Surrogate-model predictions

With surrogate r2SCAN+rVV10, we obtain for CdI2-type PdTe$_{2}$(0001) on face-centered cubic Pt(100) a W$_{sep}$ of 2.6 J/m².
Calculations on hexagonal Cr$_{2}$AlC(0001) on cubic InP(111)B with surrogate r2SCAN+rVV10 (remark: this method failed a lab check: work of separation) yield a W$_{sep}$ of 3.6 J/m².
Calculations on TiSi$_{2}$(010) (Cmcm) on orthorhombic ScAlN$_{2}$(110) [wurtzite (10-10)] with surrogate r2SCAN+rVV10 (remark: this method failed a lab check: work of separation) yield a W$_{sep}$ of 2.1 J/m².
Calculations on cubic Cs2PtCl6(110) with an orthorhombic Fe3Al2Si4(010) overlayer with surrogate r2SCAN+rVV10 (remark: this method failed a lab check: work of separation) yield a W$_{sep}$ of 1.5 J/m².